Rough figures, taken from calculations and perturbed at random

We ran approximate HSE06 on a silicon–zirconium defect pair (Si_Hf–Zr_Hf) in monoclinic HfO₂ and found that its (0/+) charge transition level above the VBM is 0.83 eV.